# Learned estimates of DFT results for materials that may not exist (not first-principles results)

Calculations on a film of TaN(10-10) (P-6m2) on RbCaF3(100) (Pm-3m) with ML-r2SCAN+rVV10 yield an interface dipole of 2.3 eV.

Calculations on trigonal potassium lithium chromium hydride (K2LiCrH6) (P-3m1) with ML-r2SCAN shifted to the HSE06 gap yield a Abbe number of 31.

Calculations on rhombohedral Ag2HfTa2O8 (R-3) with ML-r²SCAN yield a mean longitudinal polar phonon of 62 meV.

Calculations on half-Heusler SnRhTa (at 300 K) with ML-r²SCAN yield a lattice thermal conductivity of 19 W/(m K).